Estimates for ideal, clean interfaces

Fm-3m Au(111) on C2/m Sr2Ru3O10(100) / ML-predicted r2SCAN+rVV10 / work of separation per unit area: 0.66 J/m^2
Os(0001) coating on MoO2(−101) (tugarinovite structure) / ML-predicted r2SCAN+rVV10 (remark: this method has passed no lab check, and failed one on pairs that react) / interface separation energy: 1.58 J/m^2
Fm-3m Pb(111)/Fm-3m CaSe(100) interface / ML-predicted r2SCAN+rVV10 (remark: this method failed a lab check: work of separation) / work of separation per unit area: 0.43 J/m^2
P6_3/mmc Nb4AlC3(0001)/Fm-3m TiC(100) interface / ML-predicted r2SCAN+rVV10 / work of separation per unit area: 3.88 J/m^2
I4_1/amd Sn(100)/Fm-3m LiBr(100) interface / ML-predicted r2SCAN+rVV10 (remark: this method failed a lab check: work of separation) / work of separation per unit area: 0.29 J/m^2
P-62m Pd2Ge(10-10)/P4/nmm BaHI(001) interface / ML-predicted r2SCAN+rVV10 (remark: this method failed a lab check: work of separation) / work of separation per unit area: 0.61 J/m^2
C2/m Ni3Sn4(001)/Fm-3m CrN(100) interface / ML-predicted r2SCAN+rVV10 (remark: this method failed a lab check: work of separation) / work of separation per unit area: 1.75 J/m^2
Pnma NiSi(001) on Fm-3m Li3Sb(100) / ML-predicted r2SCAN+rVV10 (remark: this method failed a lab check: work of separation) / work of separation per unit area: 1.74 J/m^2
F-43m ZnSe(111)B/R-3m KHoS2(0001) interface / ML-predicted r2SCAN+rVV10 / work of separation per unit area: 0.78 J/m^2
I4/mmm WSi2(001)/P-3m1 PtSe2(0001) interface / ML-predicted r2SCAN+rVV10 / work of separation per unit area: 0.99 J/m^2
Pm-3m CsCl(110)/P-42_1m BaS3(001) interface / ML-predicted r2SCAN+rVV10 / work of separation per unit area: 0.18 J/m^2
P-4m2 CdZnTe2(112) [zincblende (110)]/Fd-3m ZnRh2O4(110) interface / ML-predicted r2SCAN+rVV10 / work of separation per unit area: 1.58 J/m^2
Fm-3m Al(100)/P4/mbm Hf3Ge2(100) interface / ML-predicted r2SCAN+rVV10 / work of separation per unit area: 2.91 J/m^2
Fm-3m SnTe(110)/F-43m TbNiSb(110) interface / ML-predicted r2SCAN+rVV10 / work of separation per unit area: 1.5 J/m^2
P6/mmm FeSn(10-10)/P4_2/mnm TiO2(100) interface / ML-predicted r2SCAN+rVV10 (remark: this method failed a lab check: work of separation) / work of separation per unit area: 0.9 J/m^2
C2/c Pd5B2(100) on P63/mmc MnAs(10-10) / ML-predicted r2SCAN+rVV10 / work of separation per unit area: 2.13 J/m^2